Estimates from a network trained on simulations for real and hypothetical materials (not simulated directly):

ML-r2SCAN meta-GGA run on Al3Si7Sr3 (Amm2) finished: elastic constant (C66) = 40 GPa
ML-r²SCAN+rVV10 run on C2F6 (Pnma) finished: hole density of states mass = 14 m_e
ML-r2SCAN meta-GGA run on Hf5MgMo4 (P6_3/mcm) finished: elastic constant (C44) = 46 GPa
ML-HSE06 with spin–orbit coupling run on GaSb0.1875As0.8125/Al0.875Ga0.125As0.125P0.875 heterostructure, (001) orientation, at the in-plane lattice constant of GaAs finished: estimated second layer's gap = 1.9 eV
ML-r²SCAN shifted to the HSE06 gap run on Cu2HgS2Se2Si (Fmm2) finished: direct absorption at 589 nm = 7 per μm
ML-r2SCAN meta-GGA run on Co2Mn4O11 (P-1), at 300 K finished: tunnelling percent of conductivity = 1
ML-r²SCAN+rVV10 shifted to the HSE06 gap run on CrP2RuSe4 (P-4m2) finished: onset of direct absorption at 10 per μm = 1.6 eV
ML-r²SCAN+rVV10 run on MoB(110) (α-MoB structure) covered by Cr(110) (remark: this method failed a lab check) finished: work of adhesion (at most twice the metal's surface energy) = 4.3 J/m²
ML-r2SCAN meta-GGA run on Ge2IrSc3Y3 (P-62m) finished: Poisson ratio = 0.26
ML-r2SCAN meta-GGA run on Ag3N2Sr7 (Cmmm) finished: cohesive energy = 3.0 eV/atom
ML-r²SCAN+U run on FeV(As2O7)2 (P1) finished: log moment slope with log volume = 0.0
ML-r²SCAN+U run on Mg3TeO6 (R3), at 300 K finished: median free path (heat carriers) = 57 nm